Approximate values from a learned model for known or invented materials (not calculations):

| Compound | Functional | Remark | Electron barrier from the first layer into the second [eV] |
|---|---|---|---|
| PbTiO3–Ba0.5Pb0.5Hf0.25Ti0.75O3 heterointerface, coherently strained to (001)-oriented Ba0.5Pb0.5TiO3 | an ML model of a dielectric-dependent hybrid with spin–orbit coupling | this method failed a lab check | -0.09 |
| β-Al0.25In0.5Ga1.25O3/β-Ga2O3 on β-AlGaO3(010) | an ML model of a dielectric-dependent hybrid with spin–orbit coupling | this method failed a lab check | 0.39 |
| β-Al1.5In0.25Ga0.25O3/β-Al0.25In0.25Ga1.5O3 on β-Al0.75In0.5Ga0.75O3(−201) | an ML model of a dielectric-dependent hybrid with spin–orbit coupling | this method failed a lab check | -0.83 |
| AgNb0.5Sb0.5O3–KNbO3 heterointerface, coherently strained to (001)-oriented PbSn0.5Ti0.5O3 | an ML model of a dielectric-dependent hybrid with spin–orbit coupling | this method failed a lab check | -0.70 |
| β-AlGaO3–β-(Al0.375Ga0.625)2O3 heterointerface, coherently strained to (010)-oriented β-AlIn0.5Ga0.5O3 | an ML model of a dielectric-dependent hybrid with spin–orbit coupling | this method failed a lab check | -0.30 |
| LaGaO3–Sr0.5Ca0.5Sn0.5Ti0.5O3 heterointerface, coherently strained to (001)-oriented PbTiO3 | an ML model of a dielectric-dependent hybrid with spin–orbit coupling | this method failed a lab check | -0.72 |
| β-AlIn0.5Ga0.5O3–β-Al0.5In0.25Ga1.25O3 heterointerface, coherently strained to (001)-oriented β-Al0.75In0.25GaO3 | an ML model of a dielectric-dependent hybrid with spin–orbit coupling | this method failed a lab check | 0.08 |
| β-(Al0.25Ga0.75)2O3–β-(Al0.625Ga0.375)2O3 heterointerface, coherently strained to (001)-oriented β-Ga2O3 | an ML model of a dielectric-dependent hybrid with spin–orbit coupling | this method failed a lab check | 0.72 |